{"formula": "LiTl2US4", "sg": "No. 10", "case": "V(Tl) center", "xc": "ML-r²SCAN with HSE06 band edges", "remark": "further charges may be stable", "(0/-) thermodynamic transition level above the valence band edge [eV]": 0.11}
{"formula": "amorphous Y83Ta17 oxide", "xc": "ML-r²SCAN", "remark": "a learned potential made the glass", "static relative permittivity": 19.5}
{"formula": "NiBi2 on CdZnTe2(001)", "xc": "ML-r²SCAN with HSE06 band edges", "remark": "this method failed a lab check", "Schottky barrier height for electrons [eV]": 0.74}
{"formula": "SrTe(100)/BaS(100) junction", "xc": "ML-r²SCAN+rVV10", "remark": "this method failed a lab check", "interfacial work of separation [J/m²]": 0.52}
{"formula": "I41md NbAs(001) on I41/amd BaCu2O2(001), fit 2", "xc": "ML-r²SCAN+rVV10 with HSE06 band edges", "remark": "this method failed a lab check", "Schottky barrier height for electrons [eV]": 0.32}
{"formula": "B7AlAs8", "sg": "No. 68", "xc": "ML-r²SCAN+rVV10", "K0 [GPa]": 126}
{"formula": "BaHfxTi1−xO3 (x = 0.5)–SrZrxSn1−xO3 (x = 0.25) heterointerface on a (001) PbSnO3 substrate", "xc": "an ML model of a dielectric-dependent hybrid + SOC", "remark": "this method failed a lab check", "CBO (SrZr0.25Sn0.75O3 relative to BaHf0.5Ti0.5O3) [eV]": 0.59}
{"formula": "CoSi2(111)/ML ZrS3", "xc": "ML-r²SCAN+rVV10", "unrelaxed work of adhesion [J/m²]": 0.32}
{"formula": "a-SiO2/a-HfO2 interface with Zr–W oxide interlayer (cation ratio 75:25)", "xc": "ML-r²SCAN", "remark": "a learned potential made the glass; this method failed a lab check; the HfO2 is largely crystalline", "Vt shift [V]": -0.124}
{"formula": "RbTlO2", "sg": "R-3m", "xc": "ML-r²SCAN", "remark": "without LO-TO splitting", "highest phonon wavenumber at q = 0 (without LO–TO splitting) [cm-1]": 422}
{"formula": "film of Pt(111) on Ta-ended TaN(10−11) (tungsten carbide type)", "xc": "ML-r²SCAN+rVV10", "remark": "this method failed a lab check", "interfacial work of separation [J/m²]": 5.44}
{"formula": "Au(111)/ML α-In2Se3 (octahedral In down)", "xc": "ML-r²SCAN+rVV10", "unrelaxed work of adhesion [J/m²]": 0.72}
{"formula": "W5Mo4Cr", "sg": "No. 5", "xc": "ML-r²SCAN", "predicted bandgap energy [eV]": 0.00}
{"formula": "Sr4ZrTi3O12", "sg": "No. 1", "case": "300 K", "xc": "ML-r²SCAN", "lattice thermal conductivity without isotope scattering [W/m-K]": 2.52}
{"formula": "BaMg3TiN4", "sg": "No. 167", "xc": "ML-r²SCAN", "electron band mass [m₀]": 1.21}
{"formula": "InGaN2(110) [wurtzite (10-10)] on TiO2(101) [I4_1/amd]", "xc": "ML-r²SCAN+rVV10 with HSE06 band edges", "VBO (InGaN2 relative to TiO2) [eV]": 2.01}
{"formula": "BiV2O6(IO3)", "sg": "No. 57", "case": "Va(O) center", "xc": "ML-r²SCAN with HSE06 band edges", "remark": "further charges may be stable", "(+/0) thermodynamic transition level above the valence band edge [eV]": 2.08}
{"formula": "K3BAs2", "sg": "C2/c", "case": "Ba on K's site, in the growth that favours it most", "xc": "ML-r²SCAN+rVV10 with HSE06 band edges", "remark": "further charges may be stable", "formation energy with the Fermi level at midgap [eV]": 0.65}
{"formula": "Sr4Hf2TiSnO12", "sg": "No. 11", "xc": "ML-r²SCAN", "predicted bandgap energy [eV]": 3.64}
{"formula": "La8Co3", "sg": "No. 148", "xc": "ML-r²SCAN", "plasma frequency ωp [eV]": 1.86}
{"formula": "Au(100)/ML PtTe2", "xc": "ML-r²SCAN+rVV10", "unrelaxed work of adhesion [J/m²]": 1.06}
{"formula": "TiPt6In", "sg": "No. 123", "xc": "ML-r²SCAN", "K0 [GPa]": 236}
{"formula": "film of Al(111) on zircon-type ZrSiO4(101)", "xc": "ML-r²SCAN+rVV10 with HSE06 band edges", "Schottky barrier height for electrons [eV]": 1.93}
{"formula": "Te impurity in Ir at T = 750 K", "xc": "ML-r²SCAN", "grain boundary segregation free energy [eV]": -1.31}